* monoclinic Ra3CaPtO6 (Pm): ML-DFT (r2SCAN) polaron effective mass m_p* (holes) 6.6 mₑ
* monoclinic Ba4AlIn7Te16 (P2): ML-r2SCAN+rVV10 and r2SCAN polaron effective mass m_p* (holes) 0.94 mₑ
* tetragonal CaK2V4O12 (P4/nbm): ML-DFT (r2SCAN) polaron effective mass m_p* (holes) 12.8 mₑ
* monoclinic NdY3S6 (P2_1/m): ML-DFT (r2SCAN) polaron effective mass m_p* (holes) 1.07 mₑ
* orthorhombic AgMg2GaTe4 (Cmce): ML-r2SCAN+rVV10 and r2SCAN polaron effective mass m_p* (holes) 0.60 mₑ
* orthorhombic BeZnS2 (Pmn2_1): ML-DFT (r2SCAN) polaron effective mass m_p* (holes) 0.83 mₑ
* SrLi7Cu4P7Pd7S31 (P-1): ML-DFT (r2SCAN) polaron effective mass m_p* (holes) 3.14 mₑ
* tetragonal Sc2WO6 (P4_2/mnm): ML-DFT (r2SCAN) polaron effective mass m_p* (holes) 4.2 mₑ
* triclinic La3(BO3)Se3 (P-1): ML-DFT (r2SCAN) polaron effective mass m_p* (holes) 1.39 mₑ
* Ba2LuInS5 (Cmc21): ML-r2SCAN+rVV10 and r2SCAN polaron effective mass m_p* (holes) 2.01 mₑ
* BaLa2O4 (Cmcm): ML-DFT (r2SCAN) polaron effective mass m_p* (holes) 7.9 mₑ
* rhombohedral Ba2PtSe (R-3m): ML-r2SCAN+rVV10 and r2SCAN polaron effective mass m_p* (holes) 1.58 mₑ
* monoclinic Cs5Sn5Se2N5O3 (Pc): ML-DFT (r2SCAN) polaron effective mass m_p* (holes) 8.7 mₑ
* tetragonal Ag2BaGeTe4 (I-42m): ML-r2SCAN+rVV10 and r2SCAN polaron effective mass m_p* (holes) 0.326 mₑ
* monoclinic Mg3Hf2ZrN6 (C2/m): ML-DFT (r2SCAN) polaron effective mass m_p* (holes) 0.89 mₑ
* monoclinic Ca2TaN3 (C2/c): ML-DFT (r2SCAN) polaron effective mass m_p* (holes) 1.64 mₑ
* tetragonal NH4In4I5 (P-4): ML-DFT (r2SCAN) polaron effective mass m_p* (holes) 1.80 mₑ
* tetragonal Cs2Au2Sn (I-42d): ML-DFT (r2SCAN) polaron effective mass m_p* (holes) 1.24 mₑ
* hexagonal Ca2Zn2As2O (P6_3/mmc): ML-DFT (r2SCAN) polaron effective mass m_p* (holes) 0.40 mₑ
* monoclinic YCu3Se3 (C2): ML-r2SCAN+rVV10 and r2SCAN polaron effective mass m_p* (holes) 0.57 mₑ
* orthorhombic BaCS3 (Pnma): ML-r2SCAN+rVV10 and r2SCAN polaron effective mass m_p* (holes) 3.02 mₑ
* tetragonal BaCaTi2N4 (P4mm): ML-DFT (r2SCAN) polaron effective mass m_p* (holes) 1.22 mₑ
* orthorhombic SrBiAgTe2Se (Cmcm): ML-r2SCAN+rVV10 and r2SCAN polaron effective mass m_p* (holes) 1.07 mₑ
* monoclinic BiMnSbSe2S2 (P2_1): ML-r2SCAN+rVV10 and r2SCAN polaron effective mass m_p* (holes) 1.57 mₑ